# Neural-network predictions for known or invented materials

CaY2Ga15Au3 [P-3] was studied in ML-r²SCAN, where its reflectance at 633 nm equals 70.3 %.
V_Mg in MgSc2Se4 [P1] (at the allowed chemical potentials that minimize its formation energy) was studied in ML-r²SCAN with HSE06 band edges (remark: further charges may be stable), where its defect formation energy of the +1 charge state for EF at the valence band edge equals 1.74 eV.